Q: What does ML-r²SCAN+rVV10 give for amorphous Si92Zr8 oxynitride with 71% N (remark: a learned potential made the glass)?
A: The dens. is 3.15 g/cc.

Q: What does ML-r²SCAN+rVV10 give for glassy B-Sc-O (cation ratio B:Sc = 66:34) (remark: a learned potential made the glass)?
A: The dens. is 2.70 g/cc.

Q: What does ML-DFT-r2SCAN give for melt-quenched amorphous Zr-Cu-Al (27 at.% Cu and 4 at.% Al, balance Zr) (remark: a learned potential made the glass)?
A: The dens. is 6.82 g/cc.

Q: What does ML-r²SCAN+rVV10 give for glassy hafnium titanium aluminum lanthanum oxide (Hf0.58Ti0.16Al0.16La0.1O1.87) (remark: a learned potential made the glass)?
A: The dens. is 7.50 g/cc.